Estimated by a model fitted to DFT

1. CoPt(001) [P4/mmm] covered by ZrGe(001) [Pnma]: surrogate r2SCAN+rVV10 W_sep 3.77 J/m2
2. Al(100) [Fm-3m] covered by Ti2GaN(10-10) [P6_3/mmc]: surrogate r2SCAN+rVV10 W_sep 1.75 J/m2
3. R-3m CuInO2(01-12) on F-43m DyNiSb(100): surrogate r2SCAN+rVV10 W_sep 1.97 J/m2
4. LiPb(10-11) [R-3m] covered by PrMg(100) [Pm-3m]: surrogate r2SCAN+rVV10 W_sep 1.67 J/m2
5. Ag(100) [Fm-3m] covered by YPt3(100) [Pm-3m]: surrogate r2SCAN+rVV10 W_sep 3.48 J/m2
6. Fm-3m Al(100) on Fm-3m ScSb(100): surrogate r2SCAN+rVV10 W_sep 1.1 J/m2
7. Ca(001) on Mg-ended KMgF3(001) (cubic perovskite structure): surrogate r2SCAN+rVV10 (remark: this method failed a lab check: a work of adhesion's change between two substrates) W_sep 0.42 J/m2
8. Li2S(110) [Fm-3m] covered by BaTiO3(11-20) [R3m]: surrogate r2SCAN+rVV10 W_sep 1.23 J/m2
9. Nb5Ge3(211) [I4/mcm] covered by Ta2C(01-11) [P-3m1]: surrogate r2SCAN+rVV10 W_sep 3.52 J/m2
10. Ir(111) in contact with WO3(010): surrogate r2SCAN+rVV10 (remark: this method failed a lab check: a work of adhesion's change between two substrates) W_sep 0.64 J/m2
11. ScB2(0001) [P6/mmm] covered by W(110) [Im-3m]: surrogate r2SCAN+rVV10 W_sep 6.39 J/m2
12. NiSb(10-11) [P6_3/mmc] covered by HfC(100) [Fm-3m]: surrogate r2SCAN+rVV10 W_sep 2.22 J/m2